Rough figures, taken from calculations and perturbed at random.

For the minimum energy found with respect to the nearest pair for charge +3 and defect–defect distance 4.65 Å for the complex formed by substitutional Si on the Sc site and an O vacancy in C-type scandium(III) oxide, the approximate DFT (r2SCAN) value is 1.2 eV.
Based on approximate DFT (r2SCAN), the energy of vacancy formation for Zn migration by the vacancy mechanism in Ir (Fm-3m, fcc, on Ir's site, paired with a vacancy of Ir) is estimated at 1.6 eV.
Q: What is the approximate DFT (r2SCAN) solute–vacancy pair binding energy (negative = repulsive) for the Zr–vacancy pair moving on the Al sublattice in aluminium? A: 0.2 eV.
According to approximate hybrid DFT (HSE06), the association energy ((Bi_{Ge}–Si_{Ge})^+ from Bi_{Ge}^+ + Si_{Ge}^0, positive if bound) for Bi on Ge's site next to Si on Ge's site in diamond-cubic Ge (Fd-3m) equals -0.1 eV.
For the (2+/+) CTL above the VBM for the complex formed by substitutional Hf on the Ge site and a Ge vacancy in quartz-type germanium oxide (remark: the host may rearrange around Hf_Ge–v_Ge(+2); the host may rearrange around Hf_Ge–v_Ge(+1); a lower state of Hf_Ge–v_Ge(+2) may be missing), the approximate hybrid DFT (HSE06) value is 0.04 eV.
The energy of segregation from the silicon interior to the interface obtained with approximate hybrid DFT (HSE06) for Ge on (110) Si with P substitution for either Ge or Si at the interface (1.59×10¹⁴ per cm²) is about 0.0 eV.
